# Values estimated by a neural network for possibly hypothetical materials (not first-principles results)

When an amorphous SiO2–HfO2 dielectric stack incorporating a layer of Zr–La–O with cation fractions of 75% Zr and 25% La is calculated with ML-r2SCAN (remark: a learned potential made the glass; this method failed a lab check; the HfO2 is largely crystalline), the threshold voltage shift is -0.257 V.
We ran ML-HSE06 with spin–orbit coupling on In0.375Ga0.625As0.1875Sb0.8125/InGaAs (In content 31.25%), coherently strained to (001)-oriented GaAs (remark: this method failed a lab check) and found that its conduction band offset of In0.3125Ga0.6875As with respect to In0.375Ga0.625As0.1875Sb0.8125 is -0.22 eV.
When the Ru3Mg–HfO2 interface is calculated with ML-r2SCAN (remark: a learned potential made the glass; this method failed a lab check), the EWF is 3.62 eV.
When the (210) surface of CsNa3Li12Si4O16 (I4/m) is calculated with ML-r2SCAN, the surface formation energy is 0.80 J/m².